Surrogate-model predictions

Q: What does surrogate HSE06 give for the strontium–carbon complex (Sr_Si–C_N) in β-Si3N4?
A: The E_b (E_F at the VBM, energy cost of separating the pair) is 2.13 eV.

Q: What does surrogate HSE06 give for the chromium–sodium complex (Cr_i–Na_Mg) in MgO (#225)?
A: The E_b (neutral defects, energy cost of separating the pair) is 5.44 eV.

Task: estimate the surrogate HSE06 result for the fluorine–iron complex (F_i–Fe_Sn) in rutile SnO2.
Answer: E_b (E_F at midgap, energy cost of separating the pair) 0.24 eV

Q: What does ML-HSE06 give for the strontium–germanium complex (Sr_Hf–Ge_Hf) in HfSiO4 (#141)?
A: The E_b (Ge_Hf[2-] + Sr_Hf[2-] → (Ge_Hf–Sr_Hf)[4-], energy cost of separating the pair) is -1.01 eV.

Task: estimate the ML-predicted HSE06 result for Zn on Si's site next to interstitial Cl in diamond cubic Si (Fd-3m).
Answer: E_b (Zn_Si[0] + Cl_i[+] → (Zn_Si–Cl_i)[+], energy cost of separating the pair) 1.24 eV

Task: estimate the ML-HSE06 result for the magnesium–silver complex (Mg_Si–Ag_C) in 4H-SiC (#186).
Answer: E_b (Ag_C[+] + Mg_Si[0] → (Ag_C–Mg_Si)[+], energy cost of separating the pair) 3 eV

Q: What does ML-HSE06 give for the nickel–magnesium complex (Ni_i–Mg_B) in c-BN?
A: The E_b (Mg_B[-] + Ni_i[0] → (Mg_B–Ni_i)[-], energy cost of separating the pair) is 0.77 eV.

Task: estimate the surrogate HSE06 result for the vacancy–silicon complex (Vac_N–Si_N) in w-AlN.
Answer: E_b (Si_N[0] + Vac_N[+] → (Si_N–Vac_N)[+], energy cost of separating the pair) 0.85 eV

Task: estimate the surrogate HSE06 result for the lanthanum–barium complex (La_Zr–Ba_Zr) in monoclinic ZrO2.
Answer: E_b (Ba_Zr[0] + La_Zr[0] → (Ba_Zr–La_Zr)[0], energy cost of separating the pair) 0.63 eV

Task: estimate the ML-estimated HSE06 result for As on N's site next to Na on Ga's site in wurtzite GaN (P63mc).
Answer: E_b (As_N[+] + Na_Ga[+] → (As_N–Na_Ga)[2+], energy cost of separating the pair) 2.61 eV

Task: estimate the surrogate HSE06 result for the fluorine–arsenic complex (F_i–As_Hf) in baddeleyite-type HfO2.
Answer: E_b (As_Hf[+] + F_i[+] → (As_Hf–F_i)[2+], energy cost of separating the pair) 0.08 eV

Task: estimate the ML-predicted HSE06 result for the vacancy–sulfur complex (Vac_Hf–S_O) in ordered Hf0.5Zr0.5O2 (#7) (an ordered alloy).
Answer: E_b (S_O[4+] + Vac_Hf[0] → (S_O–Vac_Hf)[4+], energy cost of separating the pair) 7.34 eV

Task: estimate the estimated HSE06 result for the hafnium–arsenic complex (Hf_La–As_Al) in rhombohedral LaAlO3.
Answer: E_b (neutral defects, energy cost of separating the pair) 0.46 eV

Task: estimate the surrogate HSE06 result for the iron–carbon complex (Fe_Si–C_O) in sinoite (Si2N2O).
Answer: E_b (neutral defects, energy cost of separating the pair) 1.66 eV

Q: What does ML-predicted HSE06 give for the titanium–scandium complex (Ti_Ga–Sc_Ga) in monoclinic Ga2O3?
A: The E_b (Sc_Ga[0] + Ti_Ga[+] → (Sc_Ga–Ti_Ga)[+], energy cost of separating the pair) is 0.11 eV.

Q: What does ML-predicted HSE06 give for the tellurium–nitrogen complex (Te_O–N_O) in quartz (SiO2) (#154)?
A: The E_b (E_F at the VBM, energy cost of separating the pair) is 1.41 eV.

Q: What does ML-HSE06 give for the chromium–carbon complex (Cr_i–C_Ge) in Ge-I?
A: The E_b (C_Ge[0] + Cr_i[+] → (C_Ge–Cr_i)[+], energy cost of separating the pair) is 0.17 eV.

Q: What does ML-estimated HSE06 give for Ni on Al's site next to interstitial H in θ-Al2O3 (C2/m)?
A: The E_b (Ni_Al[-] + H_i[-] → (Ni_Al–H_i)[2-], energy cost of separating the pair) is -0.09 eV.

Q: What does estimated HSE06 give for the tantalum–fluorine complex (Ta_Zn–F_O) in zincite (ZnO)?
A: The E_b (E_F at the CBM, energy cost of separating the pair) is -0.68 eV.

Task: estimate the surrogate HSE06 result for the sodium–beryllium complex (Na_C–Be_C) in cubic diamond (C).
Answer: E_b (neutral defects, energy cost of separating the pair) 6.4 eV

Task: estimate the surrogate HSE06 result for the tin–lanthanum complex (Sn_Ga–La_In) in InGaZnO4 (#10) (an ordered alloy).
Answer: E_b (neutral defects, energy cost of separating the pair) 0.02 eV

Q: What does ML-predicted HSE06 give for the chromium–boron complex (Cr_i–B_La) in A-type La2O3?
A: The E_b (B_La[2-] + Cr_i[0] → (B_La–Cr_i)[2-], energy cost of separating the pair) is 1.89 eV.

Task: estimate the ML-predicted HSE06 result for the nitrogen–iron complex (N_i–Fe_i) in zinc-blende GaAs.
Answer: E_b (neutral defects, energy cost of separating the pair) 1.11 eV

Q: What does surrogate HSE06 give for the potassium–cobalt complex (K_i–Co_i) in cuprite Cu2O?
A: The E_b (Co_i[-] + K_i[+] → (Co_i–K_i)[0], energy cost of separating the pair) is 0.63 eV.

Task: estimate the ML-predicted HSE06 result for Cd on Si's site next to N on Si's site in zinc-blende SiGe (F-43m) (an ordered alloy).
Answer: E_b (E_F at the CBM, energy cost of separating the pair) 0.08 eV

Q: What does estimated HSE06 give for the chlorine–niobium complex (Cl_i–Nb_W) in 2H-WS2 (#194)?
A: The E_b (Nb_W[-] + Cl_i[+] → (Nb_W–Cl_i)[0], energy cost of separating the pair) is 0.93 eV.

Q: What does ML-predicted HSE06 give for the sodium–bromine complex (Na_Cd–Br_Te) in cubic CdTe?
A: The E_b (neutral defects, energy cost of separating the pair) is 2.25 eV.